## Fe₂MnSn [Fm3̄m]
ML-r2SCAN results
resistivity at 300 K: 44.2 μΩ cm

## Y5Hf2Ni5Se4 [P3m1]
ML-r2SCAN results
resistivity at 300 K: 82 μΩ cm

## Ni₃Pt₄Al₂ [C2/m]
ML-PBEsol + spin-orbit coupling results
resistivity at 300 K: 19.4 μΩ cm

## La₃Lu₆AlGa₂BiSb₂ [P4mm]
ML-r2SCAN results
resistivity at 300 K: 60 μΩ cm

## Sc2Be3SbN3 [P63/mmc]
ML-PBEsol results
resistivity at 300 K: 26.9 μΩ cm

## LaIrSn₂ [Cmcm]
ML-r2SCAN results
resistivity at 300 K: 34.6 μΩ cm

## BaBe₁₃ [Fm3̄c]
ML-PBEsol results
resistivity at 300 K: 20.1 μΩ cm

## ThCo₄Ga [Cccm]
ML-PBEsol results
resistivity at 300 K: 50 μΩ cm

## PdAu₂ [C2/m]
ML-PBEsol + spin-orbit coupling results
resistivity at 300 K: 4.33 μΩ cm

## YCu₂In [P6₃/mmc]
ML-r2SCAN results
resistivity at 300 K: 23.5 μΩ cm

## Y₃MgIn₂Mo₃W₁₃ [Cm]
ML-r2SCAN results
resistivity at 300 K: 47 μΩ cm

## Nb₂SiW₃C₂ [I4mm]
ML-r2SCAN results
resistivity at 300 K: 34.7 μΩ cm

## NbCo₂Pd [R3̄m]
ML-PBEsol results
resistivity at 300 K: 29.9 μΩ cm

## RuRhSb2 [Ima2]
ML-r2SCAN results
resistivity at 300 K: 42.1 μΩ cm

## SrFe₂In₂ [P2₁/m]
ML-r2SCAN results
resistivity at 300 K: 57 μΩ cm

## CaIrPtGe₂ [R3m]
ML-r2SCAN results
resistivity at 300 K: 26.6 μΩ cm